Surrogate-model predictions for materials that may not exist

When the (010) surface of AgAuNi (Imma) is calculated with an ML model of the study of adsorption in HSE06 (starting from r2SCAN's structures), the adsorption energy of F by HSE06 is 0.55 eV.

We ran ML-BEEF-vdW, on RPBE's structures on the (131) surface of Pd2IrSe3S3 (C2/m) and found that its adsorption energy of O by BEEF-vdW is 1.33 eV.

When the (11-20) surface of Mg2CdP2 (P3m1) is calculated with an ML model of the study of adsorption in HSE06 (starting from r2SCAN+rVV10's structures), the adsorption energy of H by HSE06 is 0.36 eV.

We ran ML-DFT-r2SCAN on the (0001) surface of Y2Sn3Te6 (R-3m) and found that its adsorption energy of CO by r2SCAN is -0.19 eV.

We ran ML-RPBE on the (001) surface of TeNbSe (P4/nmm) and found that its adsorption energy of H by RPBE is 0.51 eV.

When the (11-22) surface of GaZnTa4C2 (P-6m2) is calculated with ML-RPBE, the adsorption energy of N by RPBE is -1.81 eV.

We ran ML-RPBE on the (100) surface of Ca3AlO (Pm-3m) and found that its adsorption energy of CO by RPBE is -1.37 eV.

We ran ML-RPBE on the (130) surface of AlFeMo (Cmcm) and found that its adsorption energy of N by RPBE is -1.15 eV.

We ran ML-RPBE on the (111) surface of Tc7CdSc7SrGe8 (Amm2) and found that its adsorption energy of N by RPBE is -1.26 eV.

When the (110) surface of Ba4SnAs3P (Cmmm) is calculated with ML-RPBE, the adsorption energy of S by RPBE is -1.19 eV.

We ran ML-RPBE on the (10-10) surface of Sr2Pd6As3 (P-62m) and found that its adsorption energy of O by RPBE is 0.22 eV.

We ran an ML model of the study of adsorption in HSE06+D4 (starting from r2SCAN's structures) on the (0001) surface of In2Y4O9 (P-3c1) and found that its adsorption energy of F by HSE06+D4 is 0.80 eV.